Properties predicted by machine learning (not simulated directly)

| Compound | Symmetry | Theory | Result |
|---|---|---|---|
| Mg2ScAlTe5 | Cmc21 | ML-DFT-r2SCAN | optical dielectric constant 7.49 |
| Ra2SrSnAu4O6 | P-1 | ML-DFT-r2SCAN | optical dielectric constant 5.47 |
| Ba2CoF6 | I4/mmm | ML-DFT-HSE06 | optical dielectric constant 2.48 |
| La4Bi2Te3 | P-3m1 | ML-DFT-r2SCAN | electronic part of the relative permittivity at the r²SCAN level 10.9 |
| Sc4In2O9 | P-3c1 | ML-DFT-r2SCAN | optical dielectric constant 4.32 |
| CaFeO2 | P4/mmm | ML-PBEsol+U | optical dielectric constant 5.81 |
| Sc2GeS4 | Pnma | ML-r2SCAN and r2SCAN+rVV10 | optical dielectric constant 8.5 |
| Ba13Hf6SiSb2S32 | P-1 | ML-DFT-HSE06 | optical dielectric constant 5.88 |
| KCuF4 | P21/c | ML-DFT-HSE06 | optical dielectric constant 2.39 |
| Na2MnBr4 | R3m | ML-DFT-HSE06 | optical dielectric constant 2.88 |
| AcOF | Pnma | ML-DFT-r2SCAN | optical dielectric constant 3.37 |
| CoSnTa2O8 | P-421m | ML-HSE06, on the structure from r2SCAN+U | optical dielectric constant 4.55 |
| VOCl | P21 | ML-DFT-HSE06 | optical dielectric constant 4.21 |
| Ca2ScMoO6 | P21/c | ML-r2SCAN+U and HSE06 | optical dielectric constant 4.76 |
| CaAg2SiTe3S | Pnma | ML-r2SCAN and r2SCAN+rVV10 | optical dielectric constant 7.88 |
| KBa(CO3)Pd | C2 | ML-DFT-HSE06 | optical dielectric constant 3.48 |
| KLi3GeO4 | P-1 | ML-DFT-HSE06 | optical dielectric constant 2.65 |
| Mg5TeSe3S | P3m1 | ML-DFT-r2SCAN | electronic part of the relative permittivity at the r²SCAN level 4.46 |
| BaYCuS3 | Cmcm | ML-DFT-r2SCAN | electronic part of the relative permittivity at the r²SCAN level 5.98 |
| CaNiGe2O6 | P-3m1 | ML-HSE06, on the structure from r2SCAN+U | optical dielectric constant 3.36 |
| Rb2NaTaS4 | Fddd | ML-r2SCAN and r2SCAN+rVV10 | optical dielectric constant 3.40 |
| La2PrFeO6 | R-3 | ML-r2SCAN+U and HSE06 | optical dielectric constant 4.58 |
| Zn2Be2SeS3 | Pmn21 | ML-DFT-HSE06 | optical dielectric constant 5.22 |
| TiSeO3 | P21/m | ML-r2SCAN and r2SCAN+rVV10 | optical dielectric constant 4.91 |